A fitted model's guesses for real and hypothetical materials

[ML-RPBE] TiIr3 intermetallic (space group I4/mmm, #139), (114) face: RPBE-calculated hydrogen adsorption energy ΔE_H* = -0.6 eV
[an ML model of the study of adsorption in HSE06 (starting from r2SCAN+rVV10's structures)] Ir4Pt9 intermetallic (space group C2/m, #12), (100) face: DFT-HSE06 adsorption energy of atomic oxygen = 1.4 eV
[ML-RPBE] OsN (space group P42/mnm), (201) surface: RPBE-calculated nitrogen adsorption energy ΔE_N* = -0.1 eV
[ML-RPBE] Zr3InN (space group Pm-3m), (100) surface: RPBE E_ad(CO) = -2.9 eV
[ML-RPBE] Fe2Ni4GaSi (iron nickel gallium silicide) (space group R-3m, #166), (01-12) face: RPBE-calculated hydrogen adsorption energy ΔE_H* = -0.5 eV
[an ML model of the study of adsorption in HSE06 (starting from r2SCAN's structures)] Ti3Au intermetallic (space group Pm-3m, #221), (111) face: DFT-HSE06 adsorption energy of atomic nitrogen = -3.3 eV
[ML-RPBE] UNi7 intermetallic (space group C2/m, #12), (001) face: RPBE-calculated hydrogen adsorption energy ΔE_H* = -0.6 eV
[ML-RPBE] In9Ag35Sn6 (space group C2/m), (510) surface: RPBE-calculated oxygen adsorption energy ΔE_O* = 1.0 eV
[an ML model of the study of adsorption in HSE06 (starting from r2SCAN's structures)] Ni2MnIr intermetallic (space group Fm-3m, #225), (110) face: DFT-HSE06 adsorption energy of atomic hydrogen = -0.8 eV
[ML-r2SCAN] YAgAu2 intermetallic (space group R-3m, #166), (0001) face: ΔE_NH3* (r2SCAN) = -0.8 eV
[an ML model of the study of adsorption in HSE06+D4 (starting from r2SCAN's structures)] PdAg4Au4 intermetallic (space group I4/mmm, #139), (001) face: CO adsorption energy (HSE06+D4) = -0.6 eV
[an ML model of the study of adsorption in HSE06+D4 (starting from r2SCAN's structures)] Cu4AgAl intermetallic (space group C2/m, #12), (11-2) face: hydrogen adsorption energy E_ads at the HSE06-D4 level = -0.3 eV
[ML-RPBE] Ta3AlC4 (space group Pm-3m), (100) surface: RPBE E_ad(OH) = -0.8 eV
[ML-RPBE] Fe5Ni7 intermetallic (space group C2/m, #12), (312) face: RPBE-calculated oxygen adsorption energy ΔE_O* = -0.1 eV
[an ML model of the study of adsorption in HSE06 (starting from r2SCAN's structures)] As4S4 (space group C2/c), (110) surface: ΔE_ads(CO) at the HSE06 level = 0.0 eV
[ML-r2SCAN] Rb2Sc9Te12 (rubidium scandium telluride) (space group P-31m, #162), (10-11) face: N adsorption energy (r2SCAN) = -0.7 eV
[ML-RPBE] CaFePdGe2 (calcium iron palladium germanide) (space group I-4m2, #119), (112) face: RPBE-calculated sulfur adsorption energy ΔE_S* = -1.2 eV
[an ML model of the study of adsorption in HSE06+D4 (starting from r2SCAN's structures)] La3Rh2Ge3 (lanthanum rhodium germanide) (space group Cmcm, #63), (010) face: oxygen adsorption energy E_ads at the HSE06-D4 level = -1.5 eV
[an ML model of the study of adsorption in HSE06+D4 (starting from r2SCAN's structures)] Mn3AgC (space group R-3m), (10-11) surface: OH adsorption energy (HSE06+D4) = -1.0 eV
[ML-RPBE] Mn4Fe3CuAs4 (manganese iron copper arsenide) (space group P-42m, #111), (101) face: RPBE-calculated carbon adsorption energy ΔE_C* = 2.6 eV
[ML-r2SCAN] Zr3Os intermetallic (space group Pnma, #62), (010) face: ΔE_HCOO* (r2SCAN) = -3.9 eV
[an ML model of the study of adsorption in HSE06+D4 (starting from r2SCAN's structures)] CuMg5 intermetallic (space group Cmmm, #65), (130) face: hydrogen adsorption energy E_ads at the HSE06-D4 level = -0.3 eV
[ML-r2SCAN] Si6As4OSe(001) surface (space group Cm, #8): ΔE_OH* (r2SCAN) = 0.4 eV
[an ML model of the study of adsorption in HSE06 (starting from r2SCAN's structures)] NiAuSi (nickel gold silicide) (space group P4/nmm, #129), (111) face: DFT-HSE06 adsorption energy of atomic nitrogen = 0.6 eV
[ML-RPBE] NiS (space group P42/m), (121) surface: RPBE-calculated hydrogen adsorption energy ΔE_H* = -0.1 eV
[ML-RPBE] ThU3Sn2N4 (thorium uranium tin nitride) (space group Cmcm, #63), (023) face: RPBE-calculated nitrogen adsorption energy ΔE_N* = -1.0 eV
[an ML model of the study of adsorption in HSE06 (starting from r2SCAN's structures)] HfWC2 (hafnium tungsten carbide) (space group R-3m, #166), (10-14) face: ΔE_ads(CO) at the HSE06 level = -1.0 eV
[ML-RPBE] Mo4InAs4 (space group I4/m), (110) surface: RPBE-calculated oxygen adsorption energy ΔE_O* = 0.2 eV
[ML-RPBE] CaCoB4 (calcium cobalt boride) (space group Cmmm, #65), (010) face: RPBE-calculated carbon adsorption energy ΔE_C* = 2.1 eV
[ML-r2SCAN] Pd16Se7 (palladium selenide) (space group I-43m, #217), (110) face: ΔE_CH3* (r2SCAN) = 0.7 eV
[an ML model of the study of adsorption in HSE06 (starting from r2SCAN+rVV10's structures)] WFe2 intermetallic (space group I4/mmm, #139), (110) face: ΔE_ads(CO) at the HSE06 level = -2.2 eV
[ML-r2SCAN] SrZn12 intermetallic (space group Ima2, #46), (211) face: ΔE_NH2* (r2SCAN) = -0.5 eV